Ba3Ga2Si2 (space group Immm), (001)-oriented surface by ML-RPBE → H adsorption energy (RPBE) -0.04 eV